# Predictions of a model fitted to DFT for known or invented materials

ML-DFT-r2SCAN predicts that orthorhombic Y₂HfU₂Pd₃ (space group Pmm2) has a bulk over shear modulus of 2.89.
ML-DFT-r2SCAN predicts that monoclinic Ba₆Mo₄RhSe₂O₂₂ (space group P2₁/m) has a bulk over shear modulus of 2.03.
ML-DFT-r2SCAN predicts that rhombohedral Ba₃Mo₂Pt₃O₁₄ (space group R3m) has a bulk over shear modulus of 2.21.
ML-r2SCAN+U predicts that monoclinic ZrNbNi₃P₂O₁₂ (space group P2₁/m) has a bulk over shear modulus of 2.11.
ML-DFT-r2SCAN predicts that orthorhombic AgZrSbS₄ (space group Imma) has a bulk over shear modulus of 3.29.
ML-DFT-r2SCAN predicts that monoclinic Zr₈InGa₂ (space group C2/m) has a bulk over shear modulus of 2.92.
ML-DFT-r2SCAN predicts that tetragonal Pt₅YMg₄ (space group P4/mmm) has a bulk over shear modulus of 2.87.
ML-DFT-r2SCAN predicts that monoclinic BaIn₂F₈ (space group C2/m) has a bulk over shear modulus of 2.56.
ML-DFT-r2SCAN predicts that monoclinic ZnBe₄O₅ (space group P2₁) has a bulk over shear modulus of 1.62.
ML-DFT-r2SCAN predicts that orthorhombic YAgZrS₄ (space group Imma) has a bulk over shear modulus of 2.91.
ML-DFT-r2SCAN gives Ca6Al2Bi (space group Immm) a bulk over shear modulus of 1.67.
ML-DFT-r2SCAN gives BaAgSeF (space group P-42m) a bulk over shear modulus of 2.25.
ML-DFT-r2SCAN gives rhombohedral Hf₅TaB₆W₂ (space group R3̄m) a bulk over shear modulus of 1.33.
ML-DFT-r2SCAN predicts that tetragonal Hf₃MgZr₃TeS (space group I4mm) has a bulk over shear modulus of 2.00.
ML-DFT-r2SCAN predicts that rhombohedral Ba₂CuIr₃O₁₂ (space group R3̄m) has a bulk over shear modulus of 1.88.
ML-DFT-r2SCAN predicts that Ba3Hf9Cr4C12 (space group P6mm) has a bulk over shear modulus of 1.50.
ML-r2SCAN+rVV10 gives tetragonal La₄NdMg₂Sb₁₀ (space group P4̄m2) a bulk over shear modulus of 1.80.
ML-DFT-r2SCAN predicts that monoclinic Dy₅S₇ (space group C2/m) has a bulk over shear modulus of 2.01.
ML-DFT-r2SCAN predicts that La2TiBe2GeN6 (space group R3) has a bulk over shear modulus of 1.95.
ML-DFT-r2SCAN gives YAgAs2 (space group Pnma) a bulk over shear modulus of 1.81.
ML-DFT-r2SCAN predicts that hexagonal TiMoWC₃ (space group P6₃/mmc) has a bulk over shear modulus of 1.50.
ML-r2SCAN+rVV10 predicts that tetragonal Ba₅BP₂ (space group I4/mcm) has a bulk over shear modulus of 1.97.
ML-r2SCAN+rVV10 gives orthorhombic RaAg₂SnS₄ (space group I222) a bulk over shear modulus of 2.46.
ML-r2SCAN+U predicts that monoclinic Pb₂MnAuO₆ (space group C2/m) has a bulk over shear modulus of 3.74.
ML-r2SCAN+rVV10 gives cubic U₃PaBi₄Sb₄ (space group I4̄3m) a bulk over shear modulus of 1.72.
ML-DFT-r2SCAN predicts that LiYbRu (space group P-6m2) has a bulk over shear modulus of 1.99.
ML-DFT-r2SCAN gives DyFe3B5 (space group P4/mmm) a bulk over shear modulus of 1.29.
ML-r2SCAN+U predicts that triclinic V₄S₅F₇ (space group P1) has a bulk over shear modulus of 1.73.
ML-r2SCAN+rVV10 predicts that Ta3Ti4Si9Se14 (space group C2/m) has a bulk over shear modulus of 1.48.
ML-DFT-r2SCAN gives tetragonal LaNiRhSi₂ (space group P4/nmm) a bulk over shear modulus of 1.68.
ML-DFT-r2SCAN gives monoclinic Y₃ScZn₄O₈F₄ (space group C2) a bulk over shear modulus of 2.92.
ML-r2SCAN+rVV10 gives Ag2MgGeTe4 (space group I-42m) a bulk over shear modulus of 3.43.